ML estimates for known or invented materials.

We ran ML-r2SCAN+rVV10 on a (110) slab of AgZnAuGeS4 (space group #35) and found that its surface energy is 0.42 J/m2.
When monolayer HfSe2 on Au(110) is calculated with ML-r2SCAN+rVV10, the unrelaxed work of separation is 0.74 J/m².
When HfThSe2SO (space group P1) is calculated with ML-DFT-r2SCAN, the formation energy is -2.42 eV/atom.
When vacancy-mediated osmium self-diffusion in Na3AlOs2Si2O12 (space group #142) (ion charge: 2, path: the easiest) is calculated with ML-r2SCAN on a learned potential's paths, the migration barrier is 2.98 eV.
We ran ML-r2SCAN+rVV10 on a (101) slab of SrLaCu (space group #62) and found that its surface energy is 0.68 J/m2.
We ran ML-DFT-r2SCAN on amorphous SiO2/HfO2 with an oxide layer of 75% Po and 25% B (remark: a learned potential made the glass; this method failed a lab check; the HfO2 is largely crystalline) and found that its threshold shift is -0.895 V.
When a-Al0.76Hf0.13Zr0.11O1.433N0.125 is calculated with ML-r2SCAN+rVV10 (remark: a learned potential made the glass), the Young's modulus is 160 GPa.
When S as a dilute alloying solute in face-centered cubic gold is calculated with ML-DFT-r2SCAN, the heat of solution from its element is 1.44 eV.
We ran ML-DFT-HSE06 on GaMnSbO6 (space group P42nm) and found that its electronic permittivity is 5.16.
When ML h-BN on a CoSi2 (111) electrode is calculated with ML-r2SCAN+rVV10 with HSE06 band edges (remark: this method failed a lab check), the electron barrier is 3.82 eV.
When a (11-2) slab of Mg2In2Te5 (space group #5) is calculated with an ML model of the study of adsorption in HSE06+D4 (starting from r2SCAN+rVV10's structures), the adsorption energy of O by HSE06+D4 is 0.95 eV.
When SrSnSe3 (space group R-3m) is calculated with ML-r2SCAN+rVV10, the mean electron effective mass is 0.239 m_e.
When amorphous Si55Ni45 oxynitride with 80% N is calculated with ML-r2SCAN+rVV10 (remark: a learned potential made the glass), the Young's modulus is 168 GPa.
We ran ML-DFT-r2SCAN on Rb2Zr5N3O2F9 (space group #164) and found that its static dielectric constant is 13.7.
When Rh as a dilute alloying solute in phosphorus (space group #64) is calculated with ML-r2SCAN+rVV10, the heat of solution from its element is 0.17 eV.
When O on F's site in BaSb2F12 (space group P-1) is calculated with ML-DFT-HSE06 (remark: further charges may be stable), the transition level above valence band (+1/0) is 1.59 eV.